Estimates, from a fitted model

Columns: ML-estimated highest phonon frequency [cm⁻¹]; ML-estimated atomic volume [Å³ per atom]
NaNH8O7 = 3400 9.40
CaO0.75S0.25 = 380 16.22
K2NaGa0.98Cr0.02F6 = 550 14.00
BaAl0.99Ga0.01GeH = 1200 21.5
KHoC4O8 = 1800 12.95
Cu(HSeS3)2 = 1500 20.7
Sr2MgSO6 = 980 11.55
AsBr3F6 (P21/c) = 690 20.1
Nd2S (I4/mmm) = 220 26.9
CeAlC = 690 17.97
TaCa2HoO6 = 790 13.05
GdFe3B3.7Lu0.3O12 = 1300 10.04
NaZn4P3 = 330 18.86
Cu0.9Na0.1I = 200 28.6
TmAlSi2 = 400 18.50
In0.9Ga0.1As = 240 27.3
Ta6Co13O28 = 790 10.82
SmB2C2 = 1300 10.57
LiCr0.08Mn1.92O4 = 670 10.10
Cs2.15Mn3Ni0.85O8 = 710 15.61
CuBi(TeO3)2 = 730 15.19
Tl2GeF6 (Fm-3m, no. 225) = 590 17.22
B2LaHO5 = 2400 10.42
Rb2PdCl4 = 330 32.1